Properties predicted by machine learning for possibly hypothetical materials (not simulated directly).

formula & space group & system & functional & remark & result \\
\hline
CaV₂O(SbO₄)₂ & Pnma, orthorhombic & - & ML-r²SCAN+U & - & vibrational free energy at 298 K 38 meV/atom \\
Ti2Ga2Fe4CuNi3Ir & Cmcm & - & ML-DFT (r2SCAN) & - & magnetic moment 0.456 μ_B/atom \\
Nb4Ti4Mo3 & P2 & - & ML-DFT (r2SCAN) & - & reflectance at a wavelength of 650 nm 62.0 % \\
Ce2ThS5 & Pnma & at 300 K & ML-DFT (r2SCAN) & - & median vg of heat-carrying phonons 2.26 km/s \\
strontium molybdate (112) covered by aluminum(001) & - & - & ML-r²SCAN+rVV10 & this method failed a lab check & wetting angle θ 110 ° \\
Ag2InAlTe4 & I-4 & Mg on Al's site, in the growth that favours it most & ML-r²SCAN+rVV10 with HSE06 band edges & further charges may be stable & formation energy E_f of the defect with charge -1 for a Fermi level at the top of the valence band 0.92 eV \\
Rb2MoO3(SeO3) & P-1 & - & ML-DFT (r2SCAN) & - & density-of-states mass md* for holes 14.6 mₑ \\
Y₂RhZn₃Si₄ & P4̄m2, tetragonal & - & ML-DFT (r2SCAN) & - & real part ε1 of the complex permittivity for 633 nm light -1.8 \\